| Formula | Symmetry | Functional | Remark | Result |
|---|---|---|---|---|
| Si4Mo6Se5S15 | #11 | ML-r2SCAN meta-GGA | - | estimated energy gap 1.11 eV |
| amorphous silicon lanthanum oxynitride (Si0.87La0.13O0.066N1.246) | - | ML-r²SCAN with HSE06's shift | a learned potential made the glass; this method failed a lab check | estimated band gap energy by the Tauc method 4.27 eV |